According to ML-r²SCAN+rVV10, Ru(0001) (P6<sub>3</sub>/mmc)/AgCl(110) (Fm-3m), lattice match 3 (remark: this method failed a lab check) has a work of separation per unit area of 1.67 J/m².